Estimates, from a fitted model

# ML-estimated dielectric constant; ML-estimated energy gap [eV]; ML-estimated Debye temperature [K]; ML-estimated thermal conductivity [W/(m K)]; ML-estimated bulk modulus B [GPa]
BaNd2O4 = 22.8, 4.63, 350, 1.7, 100
ScB0.94Rh0.06O3 = 11.4, 4.12, 690, 16, 170
Cu2SiO4 = 7.6, 2.60, 480, 5.4, 100
NdAlS3 [R-3c] = 20.8, 2.76, 360, 1.7, 90
Na4NiO3 = 8.6, 1.86, 420, 4.4, 56
NaLiEuSbO5 = 13.6, 3.09, 410, 3.4, 90
Sr2GdNbO6 = 31.6, 3.98, 430, 2.2, 140
SmSbO4 = 14.4, 4.13, 430, 5.2, 160
MgSb2SO7 = 10.5, 4.30, 310, 1.9, 40
Mg1.8Pb0.022Bi0.198GeO4 = 10.2, 4.52, 530, 3.3, 120
K2SrS2O6 = 7.3, 5.87, 310, 1.5, 34
Zn2Ge = 21.8, 0.71, 320, 21, 71
In2NiO4 = 10.9, 2.60, 410, 7.1, 180
Nd3GeAsO9 = 14.7, 4.68, 420, 1.9, 140
NiSn(ScO3)2 [R-3] = 14.7, 3.55, 550, 5.4, 180
Ba3GdTa3O12 = 30.4, 4.42, 370, 1.3, 120